# Properties predicted by machine learning for possibly hypothetical materials

At the ML model of a dielectric-dependent hybrid+SOC level, NaSbO3/LaAl0.25Sc0.75O3 on LaScO3(001) (remark: this method failed a lab check) shows a hole barrier from the first layer into the second layer of -0.46 eV. At the ML-r²SCAN+rVV10 level, Al0.79In0.21O1.5 glass (remark: a learned potential made the glass) shows a Young modulus of 146 GPa. According to ML-r²SCAN, AlMg2CuSe4 (110) in I-42m has an ionization potential of 5.48 eV. According to ML-r²SCAN+rVV10, PbPdSe in Pca21 has a compression modulus of 89 GPa. At the ML-r²SCAN level, crystalline MoTi/a-HfSiO4, with 4.5 O/nm² at the interface (remark: a learned potential made the glass) shows a work per unit area to separate the interface without relaxation of 2.12 J/m2. At the ML-r²SCAN level, Zr0.91Al0.09O1.955 glass (remark: a learned potential made the glass) shows an ε(0) of 22.9. According to ML-r²SCAN, CrFe6Sc5 in Cmmm has a formation energy from the elements of 0.05 eV atom⁻¹. According to ML-r²SCAN, Ir2Y3Te (0001) in R-3m has a work function Φ of 4.52 eV. According to an ML model of the study of a defect (r²SCAN, against HSE06's band edges), a hydrogen interstitial in Sc2Si2O7 in Fd-3m (remark: further charges may be stable) has an E_form (mid-gap Fermi level, growth conditions favoring the defect) of 1.81 eV. At the ML-RPBE level, Ba4Sb3 (100) in I-43d shows an E_ads of CH3 (RPBE) of 1.22 eV. According to ML-r²SCAN, In6PdBa (110) in P4/mmm has a work function Φ of 3.80 eV. According to ML-r²SCAN+rVV10, single-layer GaTe in contact with HfN(100) has an energy per unit area to separate the interface into unrelaxed slabs of 1.22 J/m2.